Machine-learning estimates, not calculations

| Formula | System | Method | Energy gain upon Ti_Al(+1) + H_i(+1) → Ti_Al–H_i(+2) [eV] |
|---|---|---|---|
| wurtzite AlN | 1NN complex of the Ti_Al substitutional defect with interstitial H | ML-estimated HSE06 | -0.44 |